Estimated by a model fitted to DFT

| compound | functional | remark | work of separation W_sep [J/m2] |
|---|---|---|---|
| Fm-3m PrH2 (111) on top of Pnma SrY2O4 (100) | ML-r2SCAN+rVV10 | this method failed a lab check: work of separation | 0.76 |
| Im-3m Ta(110) on Cmcm TiSi2(021) | ML-r2SCAN+rVV10 | - | 4.04 |
| Fm-3m TiC(100) on Fm-3m LuS(100) | ML-r2SCAN+rVV10 | - | 1.63 |
| Pm-3m HfRu (100) on top of P-4m2 InGaP2 (100) [zincblende (110)] | ML-r2SCAN+rVV10 | this method failed a lab check: work of separation | 3.62 |
| Fm-3m Al (111) on top of R-3 Mo3Te4 (10-11) | ML-r2SCAN+rVV10 | - | 0.95 |
| Fd-3m SrPd2 (110) on top of Pmc21 AlInN2 (100) [wurtzite (11-20)] | ML-r2SCAN+rVV10 | this method failed a lab check: work of separation | 2.02 |
| Fm-3m TbAs (100) on top of R-3m Y2C (0001) | ML-r2SCAN+rVV10 | - | 1.93 |
| Pm-3m NdCd(111) on P6422 TaSi2(10-11) | ML-r2SCAN+rVV10 | - | 2.75 |
| P-62m TaN(10-11) on I4mm BaSrTi2O6(100) [perovskite (110)] | ML-r2SCAN+rVV10 | this method failed a lab check: work of separation | 2.09 |
| R-3m Ti5Al2C3(0001) on Pm-3m LuMg(111) | ML-r2SCAN+rVV10 | - | 2.85 |
| Cmcm ZrSi(111) on P6/mmm TaB2(10-11) | ML-r2SCAN+rVV10 | - | 2.45 |
| Pnma SrNbO3 (101) on top of Cmcm TiSi2 (010) | ML-r2SCAN+rVV10 | - | 2.7 |